Estimates for ideal, clean interfaces

1. CsCl-type HoRh(100)/hexagonal Hf₅Ge₃(101̄0) interface: estimated r2SCAN+rVV10 work per unit area to separate the interface into two free surfaces 4.54 J m-2